Estimates from a network trained on simulations:

[ML-r2SCAN, quasi-harmonic to first order] Y5GeMo2N4 (Pnma): α_V/3 at 300 K (r2SCAN) = 7.4 ppm/°C
[ML-r2SCAN+rVV10] GeTeSe (P-4): estimated E_gap = 0.85 eV
[ML-r2SCAN+rVV10] Ag2SiTe3 (Cc), neutral missing Ag atom, Ag-rich conditions: defect formation energy = 0.18 eV
[ML-DFT-r2SCAN] NiHfO4 (P2/c): lattice contribution to the thermal conductivity at 300 K (directional average, single isotope per element, r2SCAN + BTE) = 7.7 W/m-K
[ML-G0W0 with spin-orbit coupling] Ag2CdSiSe2S2 (Fmm2): estimated E_gap = 1.73 eV
[ML-r2SCAN with HSE06's shift] melt-quenched amorphous SiO2-ZrO2-B2O3-Bi2O3 (26.1 mol% ZrO2, 12.4 mol% B2O3 and 11.8 mol% Bi2O3, balance SiO2) (remark: a learned potential made the glass; this method failed a lab check): estimated optical gap E_opt from Tauc extrapolation = 4.79 eV
[ML-DFT-r2SCAN] Li6Cu2Se3S (P-1): electron effective mass m* = 0.32 m_e
[ML-DFT-r2SCAN] BaPd (P42/mnm): average linear thermal expansion coefficient at 300 K = 15.2 ppm/°C
[ML-DFT-HSE06] Th2AsON (P3m1): high-frequency dielectric constant ε_∞ = 8.6
[ML-DFT-r2SCAN] Li2Ti4C5 (P-3m1), (0001) surface: surface energy = 0.24 J/m²
[an ML model of a dielectric-dependent hybrid + SOC] Ca0.5Ba0.5HfO3–La0.5Bi0.5Ga0.25Sc0.75O3 heterointerface on a (001) GdScO3 substrate (remark: this method failed a lab check): valence-band offset (Ba0.5Ca0.5HfO3 minus La0.5Bi0.5Ga0.25Sc0.75O3) = -1.34 eV
[ML-r2SCAN+rVV10] tetragonal Bi2O2Se (103) with a HfO2 (010) [Pbca] overlayer (remark: this method failed a lab check): work of separation per unit area = 1.43 J/m²